Estimates, from a fitted model

ML-estimated highest phonon frequency [cm⁻¹]:
TlTa$_5$Mg$_8$: 324
CsTc2Au: 246
Cr$_3$Er$_2$B$_{28}$: 1120
Rb₂NaSc₀.₉₉In₀.₀₁F₆ (Fm-3m, cubic): 513
Al$_2$Ti$_2$O$_7$: 915
Si$_{0.6}$Ge$_{0.4}$O$_2$: 1105
niobium monotelluride (NbTe): 233
SrZrF6: 608
MnK$_2$H$_9$: 1955
K$_3$PO$_8$: 1024
Eu0.03Gd0.97H3O3: 3450
Zn$_{1.54}$Cd$_{1.46}$P$_2$: 323
In2As2CdSe7: 286
BaCdSi$_2$O$_6$: 1055
barium lutetium tantalate (Ba$_2$LuTaO$_6$): 822
Li$_7$P$_2$ (Cmmm, orthorhombic): 466
FeI$_{1.98}$Cl$_{0.02}$: 221
PbGdCrTiO$_6$: 769
NbLi$_3$O$_8$: 873
Ag$_{0.9}$Ge$_{0.1}$: 158
K0.92Sr0.08: 142
Fe2MoO6: 849
KMg2Mo2H3O10: 1971
Sc$_2$GeO$_4$ (Fd-3m, cubic): 679
RhK$_2$C$_2$: 1889
Cs$_{0.7}$SiAsV$_{0.3}$: 503
Sm2TiSnO6: 707
SnHg2Se6 (C2/m): 243
cobaltic sulfide (Co$_2$S$_3$): 403
PdKRbN$_2$ (P-3m1, trigonal): 986
Se$_2$WO$_7$: 1000
NiH1.9Li0.1O2: 3487